Machine-learning estimates for possibly hypothetical materials (not simulated directly):

## BaY5Mg4 (P4/mmm)
ML-r²SCAN results
plasma energy: 2.4 eV

## LaY₆Zn₅Ga₃Sn (Cmmm)
ML-r²SCAN results
plasma energy: 2.4 eV

## Pd₂Ga₂Al (P3̄m1)
ML-r²SCAN, from the Fermi surface results
average plasma frequency: 5.9 eV

## Ti4SiBi2 (I4/mcm)
ML-r²SCAN results
plasma energy: 1.9 eV

## HfCu₄Bi (C2/m)
ML-r²SCAN results
plasma energy: 3.9 eV

## SrCa₄Si₃ (P4/mmm)
ML-r²SCAN results
plasma energy: 1.3 eV

## Pt6SnBi (P4/mmm)
ML-r²SCAN results
plasma energy: 3.0 eV

## Mg₄TaCo₉SbIr₃ (R3̄m)
ML-r²SCAN results
plasma energy: 2.7 eV

## La₈PdAg₂ (C2/m)
ML-r²SCAN results
plasma energy: 2.3 eV

## VYGe (Pnma)
ML-r²SCAN results
plasma energy: 1.4 eV

## Mg₄PtCu₂ (R3̄m)
ML-r²SCAN results
plasma energy: 5.8 eV

## Ca₂YGa₂ (P4/mbm)
ML-r²SCAN results
plasma energy: 2.8 eV

## platinum dialuminide (Fm3̄m)
ML-r²SCAN, from the Fermi surface results
average plasma frequency: 8.3 eV

## ScIr₂Au (Pmmn)
ML-r²SCAN results
plasma energy: 3.8 eV

## Zr₂Ir₃Ga (P6₃/mmc)
ML-r²SCAN results
plasma energy: 3.4 eV

## NiIn₂Ga (Amm2)
ML-r²SCAN results
plasma energy: 6.4 eV